Machine-learning estimates for known or invented materials (not first-principles results).

ML-r²SCAN+rVV10 predicts that monoclinic ordered Cs1.5Rb0.5ThTe3 (space group C2/m) (remark: without LO-TO splitting) has a highest zone-center phonon of 143 cm⁻¹.
ML-r2SCAN meta-GGA predicts that tetragonal Nd2TeO6 (space group I41/acd) (remark: without LO-TO splitting) has a highest zone-center phonon of 761 cm⁻¹.
ML-r2SCAN meta-GGA predicts that orthorhombic Ba3SrLuInS27 (space group Cmcm) (remark: without LO-TO splitting) has a highest zone-center phonon of 521 cm⁻¹.
ML-r2SCAN meta-GGA predicts that HfAuIn (space group P63mc) (remark: without LO-TO splitting) has a highest zone-center phonon of 172 cm⁻¹.
ML-r2SCAN meta-GGA predicts that orthorhombic Cu2ScF6 (space group Cmm2) (remark: without LO-TO splitting) has a highest zone-center phonon of 532 cm⁻¹.
ML-r²SCAN+U predicts that monoclinic Ca2PtHfO6 (space group P21/c) (remark: without LO-TO splitting) has a highest zone-center phonon of 769 cm⁻¹.
ML-r2SCAN meta-GGA predicts that monoclinic Ti(AsO4)F (space group C2/c) (remark: without LO-TO splitting) has a highest zone-center phonon of 971 cm⁻¹.
ML-r2SCAN meta-GGA gives orthorhombic Ac5In4 (space group Cmce) (remark: without LO-TO splitting) a highest zone-center phonon of 123 cm⁻¹.
ML-r2SCAN meta-GGA predicts that monoclinic Sr3WO6 (space group C2/m) (remark: without LO-TO splitting) has a highest zone-center phonon of 808 cm⁻¹.
ML-r²SCAN+rVV10 predicts that monoclinic Cs2HgSnS4 (space group P21/c) (remark: without LO-TO splitting) has a highest zone-center phonon of 381 cm⁻¹.
ML-r2SCAN meta-GGA gives tetragonal CaGaAlSe4 (space group I-4) (remark: without LO-TO splitting) a highest zone-center phonon of 368 cm⁻¹.
ML-r²SCAN+rVV10 gives triclinic Br2O3 (space group P-1) (remark: without LO-TO splitting) a highest zone-center phonon of 825 cm⁻¹.
ML-r2SCAN meta-GGA gives orthorhombic Ba2Co2O7 (space group Cmc21) (remark: without LO-TO splitting) a highest zone-center phonon of 791 cm⁻¹.
ML-r2SCAN meta-GGA gives tetragonal Ba2HfSiN4 (space group P4mm) (remark: without LO-TO splitting) a highest zone-center phonon of 859 cm⁻¹.
ML-r2SCAN meta-GGA predicts that Ca2V2O7 (space group P21/c) (remark: without LO-TO splitting) has a highest zone-center phonon of 990 cm⁻¹.
ML-r2SCAN meta-GGA gives triclinic LiNbAl3Ge3N9 (space group P-1) (remark: without LO-TO splitting) a highest zone-center phonon of 878 cm⁻¹.